Estimates for ideal, clean interfaces

- delafossite PtCoO$_2$(01$\bar{1}$2)/cubic Li$_2$S(110): surrogate r2SCAN+rVV10 (remark: this method failed a lab check: work of separation) work of separation 0.96 J/m²
- trigonal BaMg$_2$P$_2$(0001)/tetragonal ZrO$_2$(100): surrogate r2SCAN+rVV10 work of separation 1.69 J/m²
- K(110)/Sr-terminated SrSnO$_3$(010): surrogate r2SCAN+rVV10 (remark: this method failed a lab check: a work of adhesion's change between two substrates) work of separation 0.54 J/m²
- tetragonal Mn$_2$Au(001)/cubic Cu$_3$Au(100): surrogate r2SCAN+rVV10 work of separation 2.81 J/m²
- P-3m1 Sb2Te(0001) on P21/m PbTi3O7(001): surrogate r2SCAN+rVV10 (remark: this method failed a lab check: work of separation) work of separation 0.35 J/m²
- tetragonal TmOI(001)/rhombohedral BiFeO$_3$(11$\bar{2}$0): surrogate r2SCAN+rVV10 work of separation 0.33 J/m²
- D022 NbGa$_3$(101)/cubic Rb$_2$Se(111): surrogate r2SCAN+rVV10 (remark: this method failed a lab check: work of separation) work of separation 0.56 J/m²
- cubic SrS(100)/cubic PbTiO$_3$(110): surrogate r2SCAN+rVV10 work of separation 0.85 J/m²
- R-3m Bi(0001) on R-3m SnSb2Te4(0001): surrogate r2SCAN+rVV10 (remark: this method failed a lab check: work of separation) work of separation 0.4 J/m²
- cubic BaNbO$_3$(100)/hexagonal Ru(10$\bar{1}$0): surrogate r2SCAN+rVV10 work of separation 3.12 J/m²
- lorándite TlAsS$_2$(001)/cubic GaN(110): surrogate r2SCAN+rVV10 work of separation 0.68 J/m²
- hexagonal WN(10$\bar{1}$0)/tetragonal MgF$_2$(110): surrogate r2SCAN+rVV10 (remark: this method failed a lab check: work of separation) work of separation 0.54 J/m²
- Ce(111) on YOF(0001) (rhombohedral oxyfluoride structure): surrogate r2SCAN+rVV10 (remark: this method failed a lab check: a work of adhesion's change between two substrates) work of separation 0.8 J/m²
- orthorhombic CoGe$_2$(110)/orthorhombic FeSe$_2$(010): surrogate r2SCAN+rVV10 (remark: this method failed a lab check: work of separation) work of separation 1.51 J/m²
- MoSi2-type TaNi$_2$(112)/hexagonal Ta$_2$GaC(0001): surrogate r2SCAN+rVV10 work of separation 5.15 J/m²
- hexagonal LaCu$_2$(0001)/β-NaN$_3$(01$\bar{1}$2): surrogate r2SCAN+rVV10 (remark: this method failed a lab check: work of separation) work of separation 0.7 J/m²
- NaTl-type LiGa(110)/Mn5Si3-type Y$_5$Si$_3$(10$\bar{1}$0): surrogate r2SCAN+rVV10 work of separation 1.89 J/m²
- P63/mmc Ti(0001) on P63mc Ru7B3(0001): surrogate r2SCAN+rVV10 work of separation 6.4 J/m²
- tetragonal Ba$_2$Nb$_5$O$_9$(001)/monoclinic Bi$_2$O$_3$(010): surrogate r2SCAN+rVV10 (remark: this method failed a lab check: work of separation) work of separation 0.75 J/m²
- cubic MgPd(111)/cubic ZnS(111)A: surrogate r2SCAN+rVV10 (remark: this method failed a lab check: work of separation) work of separation 1.42 J/m²
- Li(110)/PbWO$_4$(101): surrogate r2SCAN+rVV10 (remark: this method failed a lab check: a work of adhesion's change between two substrates) work of separation 1.25 J/m²
- hexagonal Ni$_3$N(0001)/trigonal CaI$_2$(0001): surrogate r2SCAN+rVV10 (remark: this method failed a lab check: work of separation) work of separation 0.41 J/m²
- P-3m1 SiTe2(10-10) on P63/mmc Nb2GaC(0001): surrogate r2SCAN+rVV10 work of separation 3.02 J/m²
- WC-type ZrTe(10$\bar{1}$0)/cubic ZrC(100): surrogate r2SCAN+rVV10 work of separation 0.59 J/m²
- SiO$_2$(101) (P4$_3$2$_1$2)/tetragonal CuInS$_2$(110): surrogate r2SCAN+rVV10 work of separation 1.53 J/m²
- cubic SrTiO$_3$(110)/C-type Pr$_2$O$_3$(110): surrogate r2SCAN+rVV10 work of separation 1.62 J/m²
- cubic V$_3$Ge(110)/orthorhombic Cr$_3$C$_2$(100): surrogate r2SCAN+rVV10 work of separation 6.22 J/m²
- P63/mmc Ru(0001) on Cmcm Nb2B3(111): surrogate r2SCAN+rVV10 work of separation 4.49 J/m²
- P-3m1 TiSe2(0001) on Fm-3m TaC(100): surrogate r2SCAN+rVV10 work of separation 1.11 J/m²
- Pt$_3$Sn(111)/LiCl(110): surrogate r2SCAN+rVV10 (remark: this method failed a lab check: a work of adhesion's change between two substrates) work of separation 0.47 J/m²
- tetragonal TiGa$_3$(101)/fcc Al(100): surrogate r2SCAN+rVV10 work of separation 2.29 J/m²
- hexagonal Tc(10$\bar{1}$0)/trigonal HfS$_2$(0001): surrogate r2SCAN+rVV10 (remark: this method failed a lab check: work of separation) work of separation 1.62 J/m²